| crystal | space group | case | theory | remark | result |
|---|---|---|---|---|---|
| β-Al$_{0.5}$Am$_{0.25}$Ga$_{1.25}$O$_{3}$–β-Al$_{1.25}$In$_{0.5}$Ga$_{0.25}$O$_{3}$ heterointerface, (001) orientation, at the in-plane lattice constant of β-Ga$_{2}$O$_{3}$ | - | - | an ML model of a dielectric-dependent hybrid + spin-orbit coupling | this method failed a lab check | conduction band discontinuity ΔE$_{c}$ (positive if higher in β-Al$_{1.25}$In$_{0.5}$Ga$_{0.25}$O$_{3}$) 0.1 eV |
| O$_{3}$S | P$\bar{1}$ | native O interstitial | ML-r²SCAN with HSE06 band edges | further charges may be stable | (+/0) CTL above the VBM 1.6 eV |
| cubic Na(110)/orthorhombic Sb$_{2}$S$_{3}$(100) interface | - | - | ML-r²SCAN+rVV10 with HSE06 band edges | this method failed a lab check | electron injection barrier 0.2 eV |
| ZnCN2 | R-3m | Li on Zn's site | ML-r²SCAN with HSE06 band edges | further charges may be stable | (0/-) CTL above the VBM 0.3 eV |
| GeO$_{2}$Zn | P2$_{1}$2$_{1}$2$_{1}$ | - | ML-r2SCAN | - | hole effective mass m$_{h}$* 1.7 m₀ |
| a-As–Te (9 at.% As and 91 at.% Te) | - | - | ML-r²SCAN with HSE06's shift | a learned potential made the glass; this method failed a lab check | predicted band gap energy by the Tauc method 0.5 eV |
| CrCuNa$_{2}$SnTe$_{8}$ | P4/mmm | single Sn ↔ Cr site swap, charge: 0 | ML-r²SCAN+rVV10 | - | formation energy of a pair of neighbouring anti-site defects 0.8 eV |
| Ga$_{2}$S$_{3}$Y$_{6}$(111) surface | C2/m | - | ML-r2SCAN | - | work function 3.1 eV |
| W3MoTe2Se6 | P-6m2 | - | ML-r²SCAN+rVV10 | - | bulk modulus K 49 GPa |
| Rh6IrAl | P4/mmm | - | ML-r2SCAN | - | heat of formation -0.3 eV per atom |
| Al0.5Ga0.5As/In0.25Al0.75As on GaAs(001) | - | - | ML-HSE06 + spin-orbit coupling | this method failed a lab check | conduction band discontinuity ΔE$_{c}$ (positive if higher in In$_{0.25}$Al$_{0.75}$As) -0.2 eV |
| a-La-Zn-O-N (cation ratio La:Zn = 68:32, N/(N+O) = 0.28) | - | - | ML-r²SCAN with HSE06's shift | a learned potential made the glass; this method failed a lab check | predicted band gap energy by the Tauc method 2.9 eV |